Neural-network predictions for real and hypothetical materials (not first-principles results)

crystal	symmetry	theory	incompressibility [GPa]
orthorhombic Ca2NiB10	Pbam, No. 55	ML-r2SCAN	165
LaGe3S2	R-3m	ML-r²SCAN+rVV10	62
monoclinic Cs3Sr3Mg8Co8	Pm, No. 6	ML-r2SCAN	21.3
Na8Mg3Cd16Si4HgS32	C222	ML-r²SCAN+rVV10	47.8